Estimates for ideal, clean interfaces

Au(111) (Fm-3m) on Na₃OCl(100) (Pm-3m) was studied in ML-estimated r²SCAN+rVV10 (remark: this method failed a lab check: work of separation), where its ideal work of separation equals 0.94 J m-2.

I4/mmm Pt2Si(100) on Pm-3n Mo3Ge(110) was studied in ML-estimated r²SCAN+rVV10, where its ideal work of separation equals 4.32 J m-2.

Within ML-estimated r²SCAN+rVV10, RuGa₂(001) (Fddd) on CaGa₂As₂(10-14) (R-3m) is found to have an ideal work of separation of 1.46 J m-2.

Tm(0001) (P6₃/mmc) on Rb₂PtCl₆(111) (Fm-3m) was studied in ML-estimated r²SCAN+rVV10 (remark: this method failed a lab check: work of separation), where its ideal work of separation equals 2.27 J m-2.

Within ML-estimated r²SCAN+rVV10, CrSb(0001) (P6₃/mmc) on Ti₅Si₃(10-11) (P6₃/mcm) is found to have an ideal work of separation of 2.97 J m-2.

NiAl(110) (Pm-3m) on AuZn(100) (Pm-3m) was studied in ML-estimated r²SCAN+rVV10, where its ideal work of separation equals 2.69 J m-2.

Pm-3m Cu3Au(111) on Pnnm NiSb2(101) was studied in ML-estimated r²SCAN+rVV10, where its ideal work of separation equals 1.85 J m-2.

NbN(100) (Fm-3m) on PbTe(100) (Fm-3m) was studied in ML-estimated r²SCAN+rVV10 (remark: this method failed a lab check: work of separation), where its ideal work of separation equals 1.11 J m-2.

Within ML-estimated r²SCAN+rVV10, Dy(10-11) (P6₃/mmc) on TaSi₂(0001) (P6₄22) is found to have an ideal work of separation of 3.35 J m-2.

Cmcm NiB(111) on Fm-3m TiN(100) was studied in ML-estimated r²SCAN+rVV10, where its ideal work of separation equals 1.88 J m-2.

CaSnO₃(010) (Pnma) on AgGaSe₂(101) (I-42d) was studied in ML-estimated r²SCAN+rVV10, where its ideal work of separation equals 0.6 J m-2.

Within ML-estimated r²SCAN+rVV10, BeTe(111)B (F-43m) on Li₂CeP₂(0001) (P-3m1) is found to have an ideal work of separation of 0.91 J m-2.